formula  space group  case  theory  remark  result
Ru6Ga9V4Mn6Ti3  R3  -  ML-r²SCAN  -  predicted band gap 0.00 eV
TaNi2Ga in contact with InGaAs2(001)  -  -  ML-r2SCAN with HSE06 band edges  this method failed a lab check  φ_Bn -0.10 eV
HgTlAsSe3  Cmce  -  ML-HSE  -  electronic part of the relative permittivity (ε_el) 8.9
MgTiCoLa  P4/nmm  (001) surface plane  ML-r²SCAN  -  DFT-r2SCAN adsorption energy of atomic sulfur -3.33 eV
1L InSe/RhTe2 interface  -  -  ML-r2SCAN+rVV10 with HSE06 band edges  this method failed a lab check  φ_Bn 0.86 eV
Si0.72B0.28O1.86 glass  -  -  ML-r2SCAN+rVV10  a learned potential made the glass  Young's modulus E 49.5 GPa
RhPd  Pnma  (210) surface  ML-r²SCAN  -  vacuum work function 5.08 eV
Nb(110) (Im-3m) on top of Li3Sb(111) (Fm-3m), lattice match 2  -  -  ML-r2SCAN+rVV10  this method failed a lab check  work of separation per unit area 1.40 J/m2
amorphous As55Al45 oxide  -  -  an ML model of a learned potential  -  mass density 3.27 g/cc
Ga2InSb3  Cc  Ni substituting for In (NiIn), Δμ at the growth limit of lowest defect ΔH_f  ML-r2SCAN+rVV10 with HSE06 band edges  further charges may be stable  defect formation energy with E_F halfway between the VBM and CBM 1.52 eV
Zn3Fe2Ni2Si  P4/mmm  (104) surface plane  an ML model of the study of adsorption in HSE06+D4 (starting from r2SCAN+rVV10's structures)  -  E_ads of CO (HSE06+D4) -1.99 eV
MgGeAs2(100) (I-42d)/NiSi3P4(100) (I-42m) stack  -  -  ML-r2SCAN+rVV10 with HSE06 band edges  -  hole barrier from MgGeAs2 into NiSi3P4 -0.29 eV
C6H11Cl2O4Sb  C2221  -  ML-r2SCAN+rVV10  -  predicted band gap 4.58 eV
InP/In0.0625Al0.5Ga0.4375As heterojunction (substrate: GaAs(001))  -  -  ML-HSE06+SOC  this method failed a lab check  electron barrier from InP into In0.0625Al0.5Ga0.4375As 0.54 eV
TaSi2 in contact with GaAs(110)  -  -  ML-r²SCAN  -  interfacial energy 1.57 J/m2
Pb3Pt5Sr4O20  P1  -  ML-HSE  -  predicted band gap 2.22 eV
ErMg(111) (Pm-3m) on top of Mg2SiO4(100) (Pnma)  -  -  ML-r2SCAN+rVV10 with HSE06 band edges  this method failed a lab check; 4f levels left out  φ_Bn 1.39 eV
Zn2Pd4Ag5  P2/m  (100) surface plane  an ML model of the study of adsorption in HSE06+D4 (starting from r2SCAN+rVV10's structures)  -  E_ads of CO (HSE06+D4) -1.20 eV
Ge0.59La0.22Ba0.19O1.7 glass  -  -  ML-r2SCAN+rVV10  a learned potential made the glass  Young's modulus E 62 GPa
IrCuSr3O6  C2/c  -  ML-r2SCAN and HSE06  -  ε(0) 12.0
La2Ba2O5  C2/m  -  ML-r²SCAN  -  isotropic average of the lattice thermal conductivity tensor at 300 K without isotopic disorder (phonon Boltzmann equation, r2SCAN meta-GGA) 3.09 W/m-K
GaCo5Ti2B2  P4/mbm  neutral Ga vacancy (VGa), gallium chemical potential at its upper limit  ML-r²SCAN  -  energy of formation 2.58 eV
a-Al2O3/IrNi interface  -  -  ML-r²SCAN  a learned potential made the glass  work of separation W_sep without relaxation 1.60 J/m2
V2CuRh  Fm-3m  -  ML-r²SCAN  -  predicted band gap 0.00 eV